# Approximate values from a learned model (not first-principles results)

Task: estimate the ML-r2SCAN+U result for the (111) surface of Pb2MnTiO6 (Fm-3m).
Answer: estimated forbidden gap width at the crystal surface 1.15 eV

Q: What does ML-r2SCAN meta-GGA give for the Al1 Li1 Na2 P2 (011) surface (Ibam)?
A: The estimated forbidden gap width at the crystal surface is 1.98 eV.

Q: What does ML-r2SCAN meta-GGA give for the B1 O4 Ta1 (100) surface (I4₁md)?
A: The estimated forbidden gap width at the crystal surface is 2.97 eV.

Q: What does ML-r2SCAN+rVV10 give for the Ba5 S4 Se1 (101) surface (C2/m)?
A: The estimated forbidden gap width at the crystal surface is 2.25 eV.